Note: every value here is a machine-learned estimate of the named method's result; none was calculated or measured. Some random noise has been added.

Question: For the Be_Si substitutional defect at the buried interface of TiAl₃ (D022)-covered Si(001) (remark: an idealized interface), what is the segregation energy (final minus initial energy as the dopant leaves the semiconductor interior for the best interface site) in estimated r²SCAN? Answer: -1.4 eV.
The estimated HSE data give the binding energy of the complex for neutral defects (positive = bound) for the Sc interstitial adjacent to Cd on the Ge site in zinc-blende SiGe (modeled as an ordered alloy) as about 2.5 eV.
The estimated HSE value of the binding energy for neutral defects (> 0 is attractive) for an As–Ag defect pair (As_{O}–Ag_{Al}) in rhombohedral perovskite LaAlO3 is 1.3 eV.
In this work, the interface segregation energy (referenced to the dopant inside the semiconductor, negative if the best interface site attracts it) for substitutional nitrogen at the boundary between Si(001) and a film of BeAu (remark: an idealized interface) at the estimated r²SCAN level is -1.7 eV.
The energy of segregation (dopant at the optimal interface site minus dopant in the semiconductor) for magnesium substituting for Si at the interface of Si(001) with an overlayer of a-TaYO₄ (remark: an idealized interface; a learned potential made the glass), according to estimated r²SCAN, is about -2.17 eV.
For the La(111)/B-terminated ZrB₂(0001) (aluminium diboride type) interface with a sheet density of 1.0e15 oxygen atoms per cm² (remark: not checked against measurements), the estimated r²SCAN relaxed work of separation (cost per unit area of detaching the film, with the impurity on the more favourable face) is about 0.35 J/m².
In this work, the relaxed separation work for RuAl(110) bonded to Mo₂C(111) (ζ-Fe2N type) with 8.8e14 carbon atoms per square centimetre in between (remark: this method has passed no lab check, and failed one on pairs that react) at the estimated r2SCAN+rVV10 level is 3.9 J/m².
Result for Hf on Zn's site next to interstitial Ti in wurtzite ZnO (P63mc), estimated HSE level, binding energy (neutral defects, positive if bound): -0.4 eV.
Method: estimated r²SCAN; property: relaxed separation work (lower of the values for leaving the impurity on the film or on the substrate); structure: a film of In(101) on ZnO(11-20) (wurtzite type) with 12.1 atoms of hydrogen per square nanometre at the interface (remark: not checked against measurements); value: 0.09 J/m².
For Pdᵢ-Agᵢ in diamond cubic Si, we find the estimated HSE E_bind (positive means attraction) for neutral defects to be 1.0 eV.
The value we adopt for the estimated r2SCAN+rVV10 relaxed work of separation (cost per unit area of detaching the film, with the impurity on the more favourable face) of Sn(100) on Mo₂N(100) (anti-anatase type) with 7.0e14 atoms/cm² of chlorine trapped beneath the film (remark: this method has passed no lab check, and failed one on pairs that react) is about 0.44 J/m².
In the estimated HSE description of the complex formed by a nitrogen dopant on a silicon site and an aluminum dopant on a silicon site (NSi–AlSi) in zinc-blende Si0.5Ge0.5 (modeled as an ordered alloy), the binding energy E_b for neutral pair from neutral constituents (isolated defects minus complex) is 1.3 eV.
With estimated HSE, the binding energy (positive means attraction) for neutral pair from neutral constituents for Ru on In's site next to interstitial Ti in CuAu-I ordered InGaAs2 (P-4m2, an ordered alloy) is about 1.6 eV.
Result for a defect pair of a substitutional Co impurity at the Si site and a substitutional P impurity at the Ge site in zinc blende SiGe (F-43m, No. 216, long-range-ordered alloy), estimated HSE level, association energy (neutral defects, isolated defects minus complex): 1.8 eV.
